Machine-learning estimates, not calculations

* hexagonal ScTe (10-10)/orthorhombic PdGe (101) interface: ML-estimated r2SCAN+rVV10 work of separation 1 J/m^2
* rhombohedral NiS (11-20)/monoclinic SrGeO3 (11-1) interface: ML-estimated r2SCAN+rVV10 (remark: this method failed a lab check: work of separation) work of separation 0.51 J/m^2
* tetragonal Mo2N (101)/cubic Ca (100) interface: ML-estimated r2SCAN+rVV10 work of separation 2.64 J/m^2
* Fddd TiSi2(001) on Fm-3m Al(111): ML-estimated r2SCAN+rVV10 work of separation 2.86 J/m^2